Estimated by a model fitted to DFT

4H-carborundum (space group P6₃mc, No. 186), complex of a Sc dopant on a Si site and a Cl dopant on a C site by ML-DFT-HSE06 => Eb for (Cl_C–Sc_Si)× formed from Cl_C• + Sc_Si′ (energy cost of separating the pair) 1.4 eV
InGaZnO₄ (indium gallium zinc oxide) (space group P2/m, No. 10), complex of a Sc dopant on a Ga site and a Ge dopant on a Zn site, alloy in an ordered configuration by ML-predicted DFT-HSE06 => Eb for EF at midgap (energy cost of separating the pair) 0.05 eV
HfZrO₄ (hafnium zirconate) (space group Pc, No. 7), complex of a Sr dopant on a Hf site and an As dopant on a Hf site, alloy in an ordered configuration by ML-DFT-HSE06 (remark: shallow levels aren't counted) => (−1/−3) thermodynamic transition level above the valence band edge 3.8 eV
HfO2 (space group Pca21), La on Hf's site next to a vacancy of Hf by estimated DFT-HSE06 => Eb for neutral defects (energy cost of separating the pair) 1.28 eV